Machine-learning estimates, not calculations

Within ML-r2SCAN+rVV10, a Li2Se (110)/rhombohedral Al2O3 (0001) stack is found to have a work of separation W_sep of 1.5 J m⁻². Within ML-r2SCAN+rVV10, a RbHoS2 (0001)/CaMoO4 (001) stack is found to have a work of separation W_sep of 0.2 J m⁻². a CoGe2 (111)/PtSb (10-10) stack was studied in ML-r2SCAN+rVV10, where its work of separation W_sep equals 1.4 J m⁻². a PdGa (100)/SrO (100) stack was studied in ML-r2SCAN+rVV10 (remark: this method failed a lab check: work of separation), where its work of separation W_sep equals 0.9 J m⁻².